Machine-learning estimates for possibly hypothetical materials.

| crystal | space group | theory | static dielectric constant ε_0 |
|---|---|---|---|
| AsBa6O14TiVZr | Pm | ML-r2SCAN+U and PBEsol+U | 20.6 |
| CaO6Ru2 | P-31m | ML-r2SCAN and HSE06 | 18.4 |